a-ZrSiSe (atomic ratio Zr:Si:Se = 9:34:57) by ML-r2SCAN (remark: a learned potential made the glass) => static dielectric constant 7.8
a-Mg–Al–O–N (31 at.% Mg, 18.2 at.% Al, 35.5 at.% O and 15.2 at.% N) by ML-r2SCAN (remark: a learned potential made the glass) => static dielectric constant 10.1
amorphous SiTiOx (Si:Ti = 96:4) by ML-r2SCAN (remark: a learned potential made the glass) => static dielectric constant 3.88
a-Si–B–O–N (33.8 at.% Si, 5.5 at.% B, 30.3 at.% O and 30.3 at.% N) by ML-r2SCAN (remark: a learned potential made the glass) => static dielectric constant 5.80
a-MnCH (atomic ratio Mn:C:H = 31:61:8, ρ = 3.063 g/cm³) by ML-r2SCAN (remark: a learned potential made the glass) => static dielectric constant 13.2
amorphous Al52La44Fe4 oxide by ML-r2SCAN (remark: a learned potential made the glass) => static dielectric constant 16.3
a-In14.3Sn10.7Zn9.5B5.2O60.2 by ML-r2SCAN (remark: a learned potential made the glass) => static dielectric constant 14.2
a-SnSeS (atomic ratio Sn:Se:S = 40:51:9) by ML-r2SCAN (remark: a learned potential made the glass) => static dielectric constant 27.3
a-Hf18.1La14.5Te2.2Pb1.4O63.8 by ML-r2SCAN (remark: a learned potential made the glass) => static dielectric constant 21.5
amorphous Hf55Sr45 oxynitride with 32% N by ML-r2SCAN (remark: a learned potential made the glass) => static dielectric constant 16.2
a-Al35.8Zr3.5O60.7 by ML-r2SCAN (remark: a learned potential made the glass) => static dielectric constant 9.8
a-AsPSe (atomic ratio As:P:Se = 25:34:41) by ML-r2SCAN (remark: a learned potential made the glass) => static dielectric constant 11.8
amorphous La51Al49 oxide by ML-r2SCAN (remark: a learned potential made the glass) => static dielectric constant 17.3
amorphous Sb62In20Hf18 oxide by ML-r2SCAN (remark: a learned potential made the glass) => static dielectric constant 15.3
amorphous Si51Al49 oxynitride with 50% N by ML-r2SCAN (remark: a learned potential made the glass) => static dielectric constant 8.3
amorphous Si68Ca19Co13 oxide by ML-r2SCAN (remark: a learned potential made the glass) => static dielectric constant 6.28